According to ML-r2SCAN+rVV10, a-ZrO2–HfO2–TiO2 (48 mol% ZrO2, 30 mol% HfO2, 22 mol% TiO2) (remark: a learned potential made the glass) has a volumetric mass density of 6.42 g/cm^3.
At the ML-r2SCAN level, the (21-31) surface of Sr2Mg12Pt7 [P-6] shows a surface energy γ of 1.03 J m⁻².
At the ML-r2SCAN+rVV10 level, TiN(100)/1L HfSe2 shows an unrelaxed interfacial cleavage energy of 0.90 J m⁻².
According to ML-r2SCAN, amorphous Fe51Mg31W18 alloy (at.%) (remark: a learned potential made the glass; the modulus is about 15% above a fully relaxed glass's) has an elastic modulus of 97 GPa.
At the ML-PBEsol level, full-Heusler Fe2MnSi shows an electron-phonon resistivity at 300 K of 86 μΩ-cm.
According to ML-r2SCAN, Sc7Cl10 [C2/m] has an electron effective mass m* of 5.5 mₑ.
At the ML-r2SCAN level, Ca2Mg5Ag3 [Cmc21, No. 36] shows a plasma energy of 4.38 eV.
At the ML model of a dielectric-dependent hybrid + spin-orbit coupling level, the NaTaxNb1−xO3 (x = 0.5)/BiGaO3 interface, (001) orientation, at the in-plane lattice constant of KNbO3 (remark: this method failed a lab check) shows a valence-band offset (NaTa0.5Nb0.5O3 minus BiGaO3) of -0.82 eV.